Neural-network predictions for real and hypothetical materials (not calculations):

GaCuK₂S₃ in C2/m, at a temperature of 300 K by ML-DFT (r2SCAN) => isotopically pure lattice thermal conductivity 1.00 W/(m K)
InMnBr₃ in Pnma by ML-r2SCAN+U+rVV10 => hole mass 1.29 m_e
amorphous Al72Si28 oxynitride with 39% N by ML-DFT (r2SCAN) (remark: a learned potential made the glass) => formation energy -2.27 eV/atom
Hf20Ir6Ru9Au5 in C2/m, (710) surface by ML-DFT (r2SCAN) => surface energy 2.08 J/m2
CrSbBr6 in C2 by ML-r2SCAN+U+rVV10 => hole mass 2.34 m_e
GaSb₀.₅₆₂₅As₀.₄₃₇₅/In₀.₃₁₂₅Ga₀.₆₈₇₅As₀.₆₂₅Sb₀.₃₇₅ heterostructure on a (001) InP substrate by ML-HSE06 + spin-orbit coupling (remark: this method failed a lab check) => electron barrier from the first layer into the second -0.27 eV
In₀.₇₅Al₀.₂₅As₀.₃₁₂₅P₀.₁₂₅Sb₀.₅₆₂₅/CdTe₀.₈₇₅Se₀.₁₂₅ heterostructure on a (110) MgSe₀.₁₈₇₅Te₀.₈₁₂₅ substrate by ML-HSE06 + spin-orbit coupling (remark: this method failed a lab check) => hole barrier from the first layer into the second 0.44 eV
fcc In, dilute Fe dopant by ML-DFT (r2SCAN) => heat of solution from its element 1.39 eV
Mg₃CaSiN₄ in I4₁/a, Ni at the Mg position (Ni(Mg)) by ML-hybrid DFT (HSE06) (remark: further charges may be stable) => transition level above valence band (+1/0) 0.79 eV
Cu/a-HfSiO₄ interface by ML-DFT (r2SCAN) (remark: a learned potential made the glass) => unrelaxed work of separation 0.69 J/m²
PdMn2O6 in C2/m by ML-DFT (r2SCAN) => shear modulus 48.2 GPa
IrY₂CaO₆ in P2₁/c by ML-DFT (r2SCAN) => hole mass 5.2 m_e
amorphous As57Ta31Sc12 oxynitride with 30% N by an ML model of a learned potential => density 5.40 g/cm³
GeSiS glass (atomic ratio Ge:Si:S = 17:41:42) by an ML model of a learned potential => density 2.44 g/cm³
Hf in P6₃/mmc, dilute Sb dopant by ML-DFT (r2SCAN) => heat of solution from its element -0.86 eV
ScZr3N5 in C2/m by ML-DD-RSH-CAM => estimated band gap 1.43 eV
Be₂Si₅N₈ in Pmn2₁ by ML-DFT (r2SCAN) => electronic permittivity by r2SCAN 4.11
CdIn2SnP4 in I-4, Sn on Cd's site by ML-hybrid DFT (HSE06) (remark: further charges may be stable) => transition level above valence band (+1/0) 1.21 eV
a-Ge₀.₉P₀.₁O₁.₉₅ on an InAs substrate by ML-r2SCAN with hybrid band edges (remark: a learned potential made the glass; this method failed a lab check) => electron barrier 2.44 eV
β-Al0.5Lu1.5O3/β-Al1.25In0.25Ga0.5O3 on β-Al1.25Ga0.75O3(001) by an ML model of a dielectric-dependent hybrid + spin-orbit coupling (remark: this method failed a lab check) => hole barrier from the first layer into the second 0.91 eV
Co₃WSi₄ in R3 by ML-DFT (r2SCAN) => bulk modulus 234 GPa
Ga₄TbCa in F4̄3m by ML-DFT (r2SCAN) => bulk modulus 68 GPa
C₅H₉N₂O₈Y in C222₁ by ML-r2SCAN+rVV10 => bulk modulus 41.6 GPa
Pb(001)–LiAlO₂(100) interface by ML-r2SCAN+rVV10 with HSE06 band edges => electron barrier 2.40 eV